# Neural-network predictions

formula  symmetry  case  method  remark  result
Ba3MnTa4O15  P4/mbm, No. 127  -  ML-r2SCAN+U  -  shear modulus μ 117 GPa
GaAs(110) with a TaB(111) overlayer  -  -  ML-r2SCAN+rVV10 with HSE06 band edges  this method failed a lab check  n-type SBH 0.5 eV
film of B6O(0001) on InSbS3(001)  -  -  ML-r2SCAN+rVV10 with HSE06 band edges  -  valence-band edge of the film above that of the substrate -0.9 eV
Ac2Ti2O7  Fd-3m  -  ML-r2SCAN+U+rVV10  -  enthalpy of formation -3.6 eV atom⁻¹
Ca3TiO5  P4/mmm  -  ML-r2SCAN  -  effective mass of electrons 1.2 m₀
amorphous 71Al2O3–29Sc2O3 (mol%)  -  -  ML-r2SCAN+rVV10  a learned potential made the glass  Young's modulus (Y) 145 GPa
Rh(111) on Na2O(111) (antifluorite structure)  -  -  ML-r2SCAN+rVV10 with HSE06 band edges  -  n-type SBH 2.6 eV
amorphous LaPO4 on Ga2AsSb  -  -  ML-r2SCAN with hybrid band edges  a learned potential made the glass; this method failed a lab check  ΔEc (barrier for electrons) 3.7 eV
fcc elemental gallium  -  isolated La solute atom  ML-r2SCAN  -  ΔH_sol (elemental solute reference) -0.8 eV
amorphous Si0.63Sr0.37O0.815N0.543  -  -  ML-HSE06  a learned potential made the glass  estimated Eg including tail states 4.0 eV
Ta5B6  Cmmm, No. 65  -  ML-r2SCAN  -  unscreened plasma frequency 5.4 eV
NaAgFe2S4  I-4, No. 82  P_S center  ML-r2SCAN+rVV10 with HSE06 band edges  further charges may be stable  (0/+) charge transition level above the VBM 0.4 eV